Approximate values from a learned model for real and hypothetical materials (not simulated directly)

When Ni3B(001) on a NdOBr(001) substrate is calculated with ML-r2SCAN+rVV10 with HSE06 band edges (remark: this method failed a lab check; 4f levels left out), the electron Schottky barrier is 1.86 eV. We ran ML-DFT-r2SCAN on Zn2Ta3Mo (space group P63/mmc) and found that its bulk modulus B0 is 185 GPa.